Calculated results with some random noise added

Q: What does approximate r2SCAN give for Pd_i migration in orthorhombic Hf1 O2 (#29) (polar orthorhombic, q = 0)?
A: The [0 0 1] migration barrier is 1.27 eV.